# Machine-learning estimates for materials that may not exist

formula; symmetry; functional; shear modulus [GPa]
Sr3B4O9; P-1, No. 2; ML-r²SCAN; 33